A fitted model's guesses for possibly hypothetical materials (not calculations):

Within ML-DFT (r2SCAN), spiroffite-type Co$_2$Te$_3$O$_8$ is found to have a high-frequency dielectric constant ε$_∞$ (r2SCAN) of 4.5.

AgScO$_2$ in P2/c was studied in ML-hybrid DFT (HSE06), where its high-frequency dielectric constant equals 4.8.

CaCoF$_4$ in I4$_1$/a was studied in ML-r²SCAN+U and HSE06, where its high-frequency dielectric constant equals 2.2.

Within ML-hybrid DFT (HSE06), Cs3KSr2I8 in Pnma is found to have a high-frequency dielectric constant of 3.0.

Within ML-hybrid DFT (HSE06), CsIF$_4$ in Immm is found to have a high-frequency dielectric constant of 2.3.

KSbB$_2$O$_6$ in Cc was studied in ML-DFT (r2SCAN), where its high-frequency dielectric constant ε$_∞$ (r2SCAN) equals 2.8.

Within ML-DFT (r2SCAN), Cu2InGaSe3S in P1 is found to have a high-frequency dielectric constant ε$_∞$ (r2SCAN) of 10.

Within ML-DFT (r2SCAN), KBaAsS$_4$ in P-1 is found to have a high-frequency dielectric constant of 4.1.

Within ML-hybrid DFT (HSE06), Ni(OH)F in Pnma is found to have a high-frequency dielectric constant of 2.8.

Within ML-DFT (r2SCAN), LuBiO$_3$ in R3m is found to have a high-frequency dielectric constant ε$_∞$ (r2SCAN) of 4.5.

Within ML-DFT (r2SCAN), CsKSi$_6$MoSe$_{13}$ in C2 is found to have a high-frequency dielectric constant ε$_∞$ (r2SCAN) of 5.1.

Ba35GeO36 in P3m1 was studied in ML-hybrid DFT (HSE06), where its high-frequency dielectric constant equals 3.7.

Within ML-DFT (r2SCAN), LaV$_3$O$_9$ in P2$_1$/m is found to have a high-frequency dielectric constant of 4.3.

CuHf$_2$N$_3$ in Cc was studied in ML-DFT (r2SCAN), where its high-frequency dielectric constant ε$_∞$ (r2SCAN) equals 10.

Within ML-hybrid DFT (HSE06), YSiF7 in P21 is found to have a high-frequency dielectric constant of 2.1.

Within ML-HSE06, on the structure from r²SCAN+U, Mn2FeCr3O8 in R-3m is found to have a high-frequency dielectric constant of 4.6.

Within ML-HSE06, on the structure from r²SCAN, CaGdLuO4 in Pnma is found to have a high-frequency dielectric constant of 3.8.

Within ML-hybrid DFT (HSE06), Y$_2$S$_3$O$_{12}$ in R-3m is found to have a high-frequency dielectric constant of 2.3.

PdSc$_2$O$_4$ in F-43m was studied in ML-r²SCANh, where its high-frequency dielectric constant equals 5.2.

Within ML-hybrid DFT (HSE06), SrZrTeO$_6$ in P-31c is found to have a high-frequency dielectric constant of 3.2.

GaSBr in P2$_1$3 was studied in ML-DFT (r2SCAN), where its high-frequency dielectric constant ε$_∞$ (r2SCAN) equals 3.9.

EuMgRuH$_6$ in F-43m was studied in ML-DFT (r2SCAN), where its high-frequency dielectric constant equals 6.3.

Within ML-hybrid DFT (HSE06), SrCuF$_4$ in I4/mcm is found to have a high-frequency dielectric constant of 2.2.

Ba2Mn2Tc2OF13 in Cc was studied in ML-hybrid DFT (HSE06), where its high-frequency dielectric constant equals 2.7.